Machine-learning estimates, not calculations

Calculations on TaN(10-10) (P-6m2) with a VP(10-10) (P6₃/mmc) overlayer with ML-predicted r²SCAN+rVV10 yield a work of separation of 1.3 J/m².

Calculations on YIr₂(100) (Fd-3m) with an Yb(100) (Fm-3m) overlayer with ML-predicted r²SCAN+rVV10 yield a work of separation of 3 J/m².

Calculations on NbIr(110) (P4/mmm) with a V(110) (Im-3m) overlayer with ML-predicted r²SCAN+rVV10 yield a work of separation of 5.8 J/m².

With ML-predicted r²SCAN+rVV10, we obtain for Fm-3m Al(111) on P-3m1 TiTe2(0001) a work of separation of 0.6 J/m².

With ML-predicted r²SCAN+rVV10, we obtain for P4/mmm Sr2Nb5O9(001) on I4/mcm W2B(211) a work of separation of 2.1 J/m².

Calculations on ZrC(100) (Fm-3m) with a Bi(01-12) (R-3m) overlayer with ML-predicted r²SCAN+rVV10 yield a work of separation of 1.6 J/m².

Calculations on InBr(110) (Cmcm) with a ZrSi₂(010) (Cmcm) overlayer with ML-predicted r²SCAN+rVV10 (remark: this method failed a lab check: work of separation) yield a work of separation of 1.3 J/m².

With ML-predicted r²SCAN+rVV10, we obtain for Nd₂O₂Te(103) (I4/mmm) with a Nb₂Se₃(10-1) (P2₁/m) overlayer (remark: this method failed a lab check: work of separation) a work of separation of 0.7 J/m².

With ML-predicted r²SCAN+rVV10, we obtain for Si(100) (Fd-3m) with a TmAu(100) (Pm-3m) overlayer (remark: this method failed a lab check: work of separation) a work of separation of 3 J/m².

Calculations on P-3m1 Ti2O(01-11) on P4/mbm Nb3B2(111) with ML-predicted r²SCAN+rVV10 yield a work of separation of 4.4 J/m².

Calculations on Fm-3m NiSi2(110) on Im-3m Na(100) with ML-predicted r²SCAN+rVV10 yield a work of separation of 1.3 J/m².

Calculations on LaMg(111) (Pm-3m) with a Tc(0001) (P6₃/mmc) overlayer with ML-predicted r²SCAN+rVV10 yield a work of separation of 2.9 J/m².

Calculations on I4/mmm TaNi2(001) on C2/m TaSb2(20-1) with ML-predicted r²SCAN+rVV10 yield a work of separation of 2.9 J/m².

Calculations on BaF₂(110) (Fm-3m) with a Cu₂GeS₃(010) (Cc) overlayer with ML-predicted r²SCAN+rVV10 yield a work of separation of 0.3 J/m².

Calculations on InGaAs₂(100) (P-4m2) [zincblende (110)] with a SrS(100) (Fm-3m) overlayer with ML-predicted r²SCAN+rVV10 yield a work of separation of 0.4 J/m².

Calculations on Ce(001) on HfSi2(111) (C49 structure) with ML-predicted r²SCAN+rVV10 (remark: this method has passed no lab check, and failed one on pairs that react) yield a work of separation of 3 J/m².